face-centered cubic Ag(111) on top of orthorhombic InGaN₂(010) [wurtzite (10-10)] / ML-r2SCAN+rVV10 with HSE06 band edges (remark: this method failed a lab check) / ΦBn: 0.35 eV
RbMgAlF₆ in Imma, #74, substitutional Fe on the Al site (Fe_Al) / ML-DD-RSH-CAM (remark: further charges may be stable) / charge-state transition level (+1/0) referenced to the VBM: 3.33 eV
interface of BaTiSe₃ with LaAlO₃, coherently strained to (001)-oriented KNbO₃ / an ML model of a dielectric-dependent hybrid + spin-orbit coupling (remark: this method failed a lab check) / conduction band step from the first layer to the second layer: 1.86 eV
MAX-phase Ti₂AlN(0001) on top of tetragonal ZnF₂(100) / ML-r2SCAN+rVV10 with HSE06 band edges (remark: this method failed a lab check) / ΦBn: 0.88 eV